Estimated by a model fitted to DFT

Within estimated r2SCAN+rVV10, a KCuO<sub>2</sub>(110) (Cmcm)/B<sub>6</sub>As(01-12) (R-3m) junction is found to have a work of separation per unit area of 2.2 J m⁻².

a MoSi<sub>2</sub>(110) (I4/mmm)/C(0001) (P6<sub>3</sub>/mmc) junction was studied in estimated r2SCAN+rVV10, where its work of separation per unit area equals 0.49 J m⁻².

Within estimated r2SCAN+rVV10, a LaS(100) (Fm-3m)/Ag<sub>2</sub>SiS<sub>3</sub>(001) (P2<sub>1</sub>/c) junction (remark: this method failed a lab check: work of separation) is found to have a work of separation per unit area of 0.82 J m⁻².

Within estimated r2SCAN+rVV10, a NbIr(110) (P4/mmm)/SrUO<sub>4</sub>(01-12) (R-3m) junction (remark: this method failed a lab check: work of separation) is found to have a work of separation per unit area of 2.25 J m⁻².

Pm-3n V3Ge(100) on P42/mnm MnF2(110) was studied in estimated r2SCAN+rVV10 (remark: this method failed a lab check: work of separation), where its work of separation per unit area equals 1.79 J m⁻².

a HfGe<sub>2</sub>(010) (Cmcm)/BaTiF<sub>6</sub>(01-12) (R-3m) junction was studied in estimated r2SCAN+rVV10 (remark: this method failed a lab check: work of separation), where its work of separation per unit area equals 0.81 J m⁻².

Pt(001) in contact with TaN-terminated Ta<sub>2</sub>N(10−11) was studied in estimated r2SCAN+rVV10 (remark: this method has passed no lab check, and failed one on pairs that react), where its interface separation energy equals 4.24 J m⁻².

Within estimated r2SCAN+rVV10, P-3c1 Mg4Ta2O9(0001) on C2/m Ga4GeO8(20-1) is found to have a work of separation per unit area of 0.81 J m⁻².

a CuAu<sub>3</sub>(100) (Pm-3m)/Rh(100) (Fm-3m) junction was studied in estimated r2SCAN+rVV10, where its work of separation per unit area equals 3.71 J m⁻².

a HfMo<sub>2</sub>(100) (Fd-3m)/LiCl(100) (Fm-3m) junction was studied in estimated r2SCAN+rVV10 (remark: this method failed a lab check: work of separation), where its work of separation per unit area equals 0.76 J m⁻².

an Ag(100) (Fm-3m)/FeAl<sub>3</sub>Si<sub>2</sub>(001) (Pbcn) junction was studied in estimated r2SCAN+rVV10, where its work of separation per unit area equals 2.3 J m⁻².

a MgPd(110) (Pm-3m)/Cu<sub>3</sub>Ge(001) (Pmmn) junction was studied in estimated r2SCAN+rVV10, where its work of separation per unit area equals 2.19 J m⁻².

a Cu<sub>15</sub>Si<sub>4</sub>(110) (I-43d)/HgCdTe<sub>2</sub>(100) (P-4m2) [zincblende (110)] junction was studied in estimated r2SCAN+rVV10 (remark: this method failed a lab check: work of separation), where its work of separation per unit area equals 1.46 J m⁻².

TiAl(101) in contact with V<sub>2</sub>C(111) was studied in estimated r2SCAN+rVV10 (remark: this method has passed no lab check, and failed one on pairs that react), where its interface separation energy equals 3.58 J m⁻².

Within estimated r2SCAN+rVV10, a BaTe(100) (Fm-3m)/BeO(11-20) (P6<sub>3</sub>mc) junction is found to have a work of separation per unit area of 0.36 J m⁻².

Immm RbO(011) on P42/mnm MgF2(100) was studied in estimated r2SCAN+rVV10, where its work of separation per unit area equals 0.27 J m⁻².

Within estimated r2SCAN+rVV10, an Ag<sub>2</sub>ZnSnS<sub>4</sub>(001) (I-42m)/SrTiO<sub>3</sub>(100) (Pm-3m) junction is found to have a work of separation per unit area of 0.84 J m⁻².

a Pr<sub>2</sub>O<sub>2</sub>Te(101) (I4/mmm)/SrCaSi(001) (Pnma) junction was studied in estimated r2SCAN+rVV10, where its work of separation per unit area equals 0.88 J m⁻².

Pm-3m ZrRu(110) on Pnma LaGaO3(001) was studied in estimated r2SCAN+rVV10 (remark: this method failed a lab check: work of separation), where its work of separation per unit area equals 2.63 J m⁻².

I41/amd Sn(101) on R-3m YOF(01-12) was studied in estimated r2SCAN+rVV10 (remark: this method failed a lab check: work of separation), where its work of separation per unit area equals 0.55 J m⁻².

P4/nmm ZrSiS(001) on P42/nmc HgI2(001) was studied in estimated r2SCAN+rVV10 (remark: this method failed a lab check: work of separation), where its work of separation per unit area equals 0.24 J m⁻².

Within estimated r2SCAN+rVV10, a Pt<sub>3</sub>Si(10-1) (C2/m)/HfGe<sub>2</sub>(010) (Cmcm) junction is found to have a work of separation per unit area of 3.4 J m⁻².

a Cu<sub>6</sub>Sn<sub>5</sub>(001) (C2/c)/PdTe<sub>2</sub>(0001) (P-3m1) junction was studied in estimated r2SCAN+rVV10, where its work of separation per unit area equals 1.07 J m⁻².

an In(001) (I4/mmm)/BaAgP(0001) (P6<sub>3</sub>/mmc) junction was studied in estimated r2SCAN+rVV10 (remark: this method failed a lab check: work of separation), where its work of separation per unit area equals 0.93 J m⁻².

the P4/mbm Nb3Si2(100)/Fm-3m rubidium hexachloroplatinate (100) interface was studied in estimated r2SCAN+rVV10 (remark: this method failed a lab check: work of separation), where its work of separation per unit area equals 1.77 J m⁻².

a Hf<sub>5</sub>Te<sub>4</sub>(110) (I4/m)/Sc<sub>5</sub>Si<sub>3</sub>(10-10) (P6<sub>3</sub>/mcm) junction was studied in estimated r2SCAN+rVV10, where its work of separation per unit area equals 1.73 J m⁻².

Within estimated r2SCAN+rVV10, a NiAl(111) (Pm-3m)/ThNi<sub>2</sub>(0001) (P6/mmm) junction is found to have a work of separation per unit area of 4.74 J m⁻².

Within estimated r2SCAN+rVV10, F-43m BeTe(100) on C2/c Ba2ZnO3(001) is found to have a work of separation per unit area of 1.5 J m⁻².

Within estimated r2SCAN+rVV10, a HfIr<sub>3</sub>(110) (Pm-3m)/InS(100) (Pnnm) junction (remark: this method failed a lab check: work of separation) is found to have a work of separation per unit area of 2.39 J m⁻².

Within estimated r2SCAN+rVV10, a CuS(0001) (P6<sub>3</sub>/mmc)/SrF<sub>2</sub>(111) (Fm-3m) junction (remark: this method failed a lab check: work of separation) is found to have a work of separation per unit area of 0.47 J m⁻².

Within estimated r2SCAN+rVV10, a CdZnTe<sub>2</sub>(112) (P-4m2) [zincblende (110)]/In<sub>4</sub>Te<sub>3</sub>(010) (Pnnm) junction is found to have a work of separation per unit area of 0.3 J m⁻².

a RuAl(110) (Pm-3m)/Ti<sub>2</sub>AlN(0001) (P6<sub>3</sub>/mmc) junction was studied in estimated r2SCAN+rVV10, where its work of separation per unit area equals 5.28 J m⁻².